Compound  Symmetry  Method  Result
LaBaPO  R-3m  ML-r2SCAN with spin–orbit coupling  spin-splitting energy ΔE (CB) 0.0 meV
Hf3CrC4  I4/mmm  ML-r²SCAN  maximum on-site magnetic moment 1.98 μ_B
Ba₂PrPS₂  I4/mmm  an ML model of an independent-particle absorption spectrum (r2SCAN+rVV10, shifted to HSE06's gap)  optical constant n at 589 nm 2.70
ordered Ba₀.₅Sr₀.₅Se₀.₅Te₀.₅  P4₁22  ML-r2SCAN+rVV10 and r2SCAN  hole Fröhlich coupling constant 2.18